At the ML-r2SCAN meta-GGA level, Bi/V site exchange in bismuth vanadate [Pnna] (charge: 0) shows a total energy change on exchanging the positions of two nearby atoms of 2.59 eV.
At the ML-r2SCAN meta-GGA level, As/Co site exchange in cobalt arsenide [P6_3mc] (charge: 0) shows a total energy change on exchanging the positions of two nearby atoms of 3.74 eV.
At the ML-r²SCAN+rVV10 level, Ga/Cd site exchange in Ga4CdS7 [C2] (charge: 0) shows a total energy change on exchanging the positions of two nearby atoms of 0.57 eV.
At the ML-r2SCAN meta-GGA level, Hf and Mg on each other's sites in MgHfO3 [R-3] (charge: 0) shows a total energy change on exchanging the positions of two nearby atoms of 1.26 eV.
According to ML-r2SCAN meta-GGA, In and Pd on each other's sites in InPd4S8 [R3m] (charge: 0) has a total energy change on exchanging the positions of two nearby atoms of 0.28 eV.
At the ML-r2SCAN meta-GGA level, Pt/Ta site exchange in AuPt24Fe3Ta8 [P4/mbm] (charge: 0) shows a total energy change on exchanging the positions of two nearby atoms of 1.33 eV.
At the ML-r2SCAN meta-GGA level, Fe and Li on each other's sites in Li3FeN2 [Ibam] (charge: 0) shows a total energy change on exchanging the positions of two nearby atoms of 1.36 eV.
According to ML-r2SCAN meta-GGA, Fe/Ga site exchange in Ga5Fe [I4/mcm] (charge: 0) has a total energy change on exchanging the positions of two nearby atoms of 0.75 eV.
According to ML-r2SCAN meta-GGA, Ga and Si on each other's sites in GaSiTe [P63mc] (charge: 0) has a total energy change on exchanging the positions of two nearby atoms of 0.55 eV.
At the ML-r2SCAN meta-GGA level, Pb/V site exchange in V3PbN4 [Pm-3m] (charge: 0) shows a total energy change on exchanging the positions of two nearby atoms of 1.99 eV.
According to ML-r²SCAN+rVV10, In and Bi on each other's sites in BiIn3Te6 [P-1] (charge: 0) has a total energy change on exchanging the positions of two nearby atoms of 0.31 eV.
At the ML-r²SCAN+rVV10 level, Cu/In site exchange in chalcopyrite copper indium telluride (charge: 0) shows a total energy change on exchanging the positions of two nearby atoms of 0.78 eV.
According to ML-r2SCAN meta-GGA, Mg/Sn site exchange in Mg4Sn3 [R-3] (charge: 0) has a total energy change on exchanging the positions of two nearby atoms of 0.64 eV.
At the ML-r²SCAN+U level, B and Dy on each other's sites in DyFe3(BO3)4 [P3121] (charge: 0) shows a total energy change on exchanging the positions of two nearby atoms of 5.08 eV.
According to ML-r²SCAN+rVV10, Nb and Na on each other's sites in Na3NbS4 [P-421c] (charge: 0) has a total energy change on exchanging the positions of two nearby atoms of 3.52 eV.
At the ML-r2SCAN meta-GGA level, B and Ni on each other's sites in Co6Ni2B [P4/mmm] (charge: 0) shows a total energy change on exchanging the positions of two nearby atoms of 1.57 eV.
At the ML-r2SCAN meta-GGA level, Ni/Ti site exchange in NiVTi2 [P4/mmm] (charge: 0) shows a total energy change on exchanging the positions of two nearby atoms of 0.96 eV.
According to ML-r2SCAN meta-GGA, O/Sn site exchange in Sn5Pb2O14 [P4_2/mnm] (charge: 0) has a total energy change on exchanging the positions of two nearby atoms of 9.63 eV.
At the ML-r2SCAN meta-GGA level, Sc/N site exchange in ScBa31O31N [P4mm] (charge: 0) shows a total energy change on exchanging the positions of two nearby atoms of 3.79 eV.
According to ML-r2SCAN meta-GGA, Ge/B site exchange in KGeB3 [R-3m] (charge: 0) has a total energy change on exchanging the positions of two nearby atoms of 3.28 eV.
According to ML-r2SCAN meta-GGA, Hf/Nb site exchange in NbHfN2 [I4_1/amd] (charge: 0) has a total energy change on exchanging the positions of two nearby atoms of -0.28 eV.
According to ML-r2SCAN meta-GGA, Mg and Pt on each other's sites in MgPt3B2 [P6422] (charge: 0) has a total energy change on exchanging the positions of two nearby atoms of 2.56 eV.
At the ML-r2SCAN meta-GGA level, C and N on each other's sites in CaCN2 [R-3m] (charge: 0) shows a total energy change on exchanging the positions of two nearby atoms of 3.04 eV.
At the ML-r2SCAN meta-GGA level, Sc/Ti site exchange in TiSc2CaO6 [R3] (charge: 0) shows a total energy change on exchanging the positions of two nearby atoms of 0.28 eV.
At the ML-r2SCAN meta-GGA level, Zn/Mn site exchange in Zn2MnHf [R3m] (charge: 0) shows a total energy change on exchanging the positions of two nearby atoms of 0.15 eV.
According to ML-r2SCAN meta-GGA, N and H on each other's sites in C36H29N3O8 [P1] (charge: 0) has a total energy change on exchanging the positions of two nearby atoms of 0.26 eV.
At the ML-r2SCAN meta-GGA level, Sb/Ti site exchange in Zn2Ti6Cs3Sb3O20 [P-3] (charge: 0) shows a total energy change on exchanging the positions of two nearby atoms of 1.72 eV.
According to ML-r²SCAN+rVV10, Cs/Te site exchange in Cs8Te [I4/m] (charge: 0) has a total energy change on exchanging the positions of two nearby atoms of 1.06 eV.
At the ML-r2SCAN meta-GGA level, Sc/Mo site exchange in scandium molybdate [Pbcn] (charge: 0) shows a total energy change on exchanging the positions of two nearby atoms of 5.09 eV.
At the ML-r²SCAN+rVV10 level, La/S site exchange in ErLaS3 [P2_1/m] (charge: 0) shows a total energy change on exchanging the positions of two nearby atoms of 6.66 eV.
At the ML-r2SCAN meta-GGA level, Sc and Na on each other's sites in Na3ScV2O8 [Pnnm] (charge: 0) shows a total energy change on exchanging the positions of two nearby atoms of 1.72 eV.
At the ML-r2SCAN meta-GGA level, Cu/Sn site exchange in SnCu2GeSe4 [I-42m] (charge: 0) shows a total energy change on exchanging the positions of two nearby atoms of 0.75 eV.